Q: What does ML-r²SCAN+rVV10 with HSE06 band edges give for a film of AgLaOS(001) on Ge(110)?
A: The valence band offset of the film with respect to the substrate is -0.96 eV.

Q: What does ML-r2SCAN give for LaMg9ZrAl2Pd4 in P-31m, no. 162?
A: The E_form is -0.42 eV per atom.

Q: What does ML-r2SCAN give for amorphous B0.41C0.07N0.52 (mass density 3.114 g cm⁻³) (remark: a learned potential made the glass)?
A: The static k value is 8.0.

Task: estimate the ML-r²SCAN+rVV10 result for the (01-11) surface of Y2SiI2 in P-3m1.
Answer: E_surf 0.36 J m⁻²

Task: estimate the ML-r2SCAN result for amorphous Fe0.5Zr0.31Si0.19 (remark: a learned potential made the glass; the modulus is about 15% above a fully relaxed glass's).
Answer: Young's modulus E 124 GPa

Q: What does ML-r²SCAN+rVV10 give for SnCr2O8 in P-31c, no. 163?
A: The bulk modulus is 31.3 GPa.

Q: What does ML-r²SCAN+U give for BaMn2SiO5 in P63/mmc, no. 194?
A: The electron band mass is 0.44 m_0.

Task: estimate the ML-r2SCAN result for SrCeSc2SnO8 in P-1, no. 2 (remark: without LO-TO splitting).
Answer: highest phonon wavenumber at q = 0 (without LO–TO splitting) 682 cm-1

Q: What does ML-r2SCAN give for amorphous Zr0.11B0.12N0.77 (remark: a learned potential made the glass)?
A: The density (d) is 3.71 g/cm3.

Q: What does ML-r²SCAN+rVV10 give for 1L-PbI2 contacted by W(111)?
A: The unrelaxed work of separation W_sep is 0.71 J m⁻².

Task: estimate the ML-r2SCAN result for a neutral Sb vacancy in Sb7Rh3 in P63mc (Sb-rich).
Answer: formation energy 1.76 eV

Q: What does ML-HSE06 + SOC give for the interface of Ge0.25Si0.75 with Ge0.28125Si0.71875 (substrate: Si(001)) (remark: this method failed a lab check)?
A: The conduction band offset of the second layer with respect to the first layer is 0.01 eV.

Task: estimate the ML-r²SCAN+rVV10 result for Fm-3m Al(100) on Fm-3m NdSe(100) (remark: this method failed a lab check).
Answer: separation work 1.34 J m⁻²

Q: What does ML-r²SCAN+rVV10 give for amorphous Ag20S42Se38 (remark: a learned potential made the glass)?
A: The formation energy per atom is 0.10 eV per atom.

Q: What does ML-r2SCAN give for Y4MnS7 in Cm, no. 8 (300 K)?
A: The lattice thermal conductivity without isotope scattering is 1.13 W m⁻¹ K⁻¹.

Q: What does ML-r²SCAN+rVV10 with HSE06 band edges give for Ba2ZnBi2(010) contacted by NiB(110) (remark: this method failed a lab check)?
A: The n-type Schottky barrier is 0.23 eV.

Q: What does ML-r2SCAN give for the (010) surface of LaBiS3 in Pna21?
A: The IP is 5.71 eV.

Task: estimate the ML-r2SCAN result for SrBi4Zr3O13 in P63, no. 173 (temperature: 300).
Answer: directionally averaged lattice thermal conductivity κl at 300 K for a monoisotopic composition (Peierls–Boltzmann equation, r2SCAN) 0.90 W m⁻¹ K⁻¹

Task: estimate the ML-r²SCAN+rVV10 result for C11H14ClN3O in P21, no. 4.
Answer: electron band mass 6.4 m_0

Q: What does ML-r2SCAN give for a neutral Bi vacancy in GaBi3N4 in Cm (Bi-rich)?
A: The formation energy is 1.66 eV.

Q: What does ML-r2SCAN give for Sc6BiSb5 in C2/m, no. 12?
A: The G is 41.0 GPa.

Q: What does ML-r²SCAN+rVV10 give for Tl4PbSe3 in P4/ncc, no. 130?
A: The effective mass of holes is 0.269 m_0.

Q: What does ML-r²SCAN+U and HSE06 give for Zr11VS24 in Pmm2?
A: The low-frequency dielectric constant is 31.1.

Q: What does ML-r²SCAN+U and HSE06 give for Y2CuFeF6 in Pmmn, no. 59?
A: The high-frequency relative permittivity is 3.02.

Q: What does ML-r2SCAN give for amorphous SiO2/HfO2 with a mixed-oxide dipole layer (50% Ce, 50% W, 10.9×10¹⁴ cations/cm²) (remark: a learned potential made the glass; this method failed a lab check; the HfO2 is largely crystalline)?
A: The ΔVt is -0.474 V.

Q: What does ML-HSE06 + SOC give for Si0.34375Ge0.65625/Al0.1875Ga0.8125P0.5Sb0.5 on Si0.1875Ge0.8125(001) (remark: this method failed a lab check)?
A: The conduction band offset of the second layer with respect to the first layer is 0.25 eV.

Q: What does ML-r²SCAN with hybrid band edges give for the Ge–amorphous Ti0.6Sc0.4O1.8 interface (remark: a learned potential made the glass; this method failed a lab check)?
A: The electron tunneling barrier is 1.50 eV.

Q: What does ML-r2SCAN give for Ti2Zn2WO9 in Cm, no. 8 (300 K)?
A: The lattice thermal conductivity without isotope scattering is 3.13 W m⁻¹ K⁻¹.

Task: estimate the ML-HSE06 result for Li2AgVS4 in P-42m, no. 111.
Answer: estimated electronic band gap 2.29 eV

Task: estimate the ML-r²SCAN+rVV10 result for TeS2Cl6 in P-1.
Answer: electron band mass 1.80 m_0

Task: estimate the ML-r²SCAN+rVV10 with HSE06 band edges result for a substitutional Ru impurity at the Sr site (Ru_Sr) in Sr3SiO in Pnma, no. 62 (remark: further charges may be stable).
Answer: (0/−1) acceptor level above the valence band 0.32 eV

Q: What does ML-PBEsol + SOC give for In2Au in I4/mcm?
A: The ρ(300 K) is 13.0 μΩ·cm.